Approximate values from a learned model for known or invented materials.

[ML-r2SCAN+rVV10] two-layer IrSe2 slab (remark: this method failed a lab check): separation work = 0.612 J/m²